Surrogate-model predictions

diamond-cubic Ge [Fd-3m], S on Ge's site next to Te on Ge's site
functional: ML-hybrid DFT (HSE06)
remark: shallow levels aren't counted
transition level ε(2+/0) measured down from the CBM: 0.1 eV

m-ZrO$_{2}$, complex formed by Na on the Zr site and Mn on the Zr site
functional: ML-hybrid DFT (HSE06)
remark: shallow levels aren't counted
transition level ε(1+/0) measured down from the CBM: 4.57 eV

ferroelectric orthorhombic HfO$_{2}$, complex formed by a Cu interstitial defect and Al on the Hf site
functional: estimated hybrid DFT (HSE06)
remark: shallow levels aren't counted
transition level ε(0/2-) measured down from the CBM: 0.84 eV

4H-SiC [P6$_{3}$mc], complex formed by vanadium on the Si site and In on the C site
functional: ML-hybrid DFT (HSE06)
remark: shallow levels aren't counted
transition level ε(1-/2-) measured down from the CBM: 0.24 eV

CaF$_{2}$ [Fm$\bar{3}$m], complex formed by Nb on the Ca site and As on the F site
functional: surrogate hybrid DFT (HSE06)
remark: shallow levels aren't counted
transition level ε(2+/1+) measured down from the CBM: 5.47 eV

w-AlN, complex formed by Na on the Al site and Be on the Al site
functional: ML-hybrid DFT (HSE06)
remark: shallow levels aren't counted
transition level ε(2-/3-) measured down from the CBM: 2.87 eV

h-BN [P63/mmc], Ti on B's site next to a vacancy of B
functional: ML-estimated hybrid DFT (HSE06)
remark: shallow levels aren't counted
transition level ε(1+/0) measured down from the CBM: 4.6 eV

bixbyite In$_{2}$O$_{3}$, complex formed by S on the O site and Ca on the In site
functional: ML-hybrid DFT (HSE06)
remark: shallow levels aren't counted
transition level ε(5+/3+) measured down from the CBM: 1.49 eV